Machine-learning estimates, not calculations

At the surrogate r2SCAN level, tungsten hopping via vacancies in SiC [P63mc] (4H, on Si's site, paired with a vacancy of Si, charge 0) shows a migration barrier of 5.13 eV.